## CuCrO2 (11-20)/ZrN (100) stack
ML-r²SCAN+rVV10 results
remark: this method failed a lab check
work of separation: 1.93 J/m²

## gallium(III) selenide in Cc, No. 9, Fe(Ga) defect
ML-HSE06 results
remark: further charges may be stable
transition level above valence band (0/-1): 0.69 eV

## ordered Zn0.125Cd0.875Te in F-43m, No. 216
ML-r²SCAN+rVV10 results
mean linear thermal expansion at 300 K: 5.2 ppm/K

## RbLiPoCl6 in P312, No. 149
ML-r²SCAN+rVV10 results
mean electron effective mass: 1.88 m_e

## NiAl (110)–SnO monolayer interface
ML-r²SCAN+rVV10 results
unrelaxed work of separation: 1.15 J/m²

## Zn0.8125Mg0.1875Te/Hg0.125Cd0.3125Mg0.5625Se on GaSb(001)
ML-HSE06+SOC results
remark: this method failed a lab check
electron barrier from the first layer into the second: -1.01 eV

## VCo2GeSe4 in P-4m2, No. 115
ML-r²SCAN+rVV10 results
shear modulus: 21.3 GPa

## KPSeS in P-4m2
ML-r²SCAN+rVV10 results
hole mass: 1.39 m_e

## Ba2CaAl2As4 in C2/m, No. 12, C(As) defect
ML-r²SCAN+rVV10 with HSE06 band edges results
remark: further charges may be stable
transition level above valence band (0/-1): 0.01 eV

## monolayer BiOCl on TaC(100)
ML-r²SCAN+rVV10 with HSE06 band edges results
remark: this method failed a lab check
electron barrier: -0.49 eV

## amorphous Fe82Bi18 oxide
ML-r²SCAN with HSE06's shift results
remark: a learned potential made the glass; this method failed a lab check
predicted Tauc gap: 3.62 eV

## Nb in Im-3m, dilute Co solute
ML-r²SCAN results
heat of solution from its element: 0.27 eV

## CoHgF5 in C2/c, No. 15
ML-r²SCAN+rVV10 results
shear modulus: 21.3 GPa

## Sc11BC7Se2 in Cccm, No. 66
ML-r²SCAN results
formation energy: -0.91 eV/atom

## a-Al0.6Be0.4O0.95N0.24/4H-SiC gate stack
ML-r²SCAN with hybrid band edges results
remark: a learned potential made the glass; this method failed a lab check
electron barrier: 1.07 eV

## MnCo on a-ZrO2
ML-r²SCAN results
remark: a learned potential made the glass
unrelaxed work of separation: 2.41 J/m²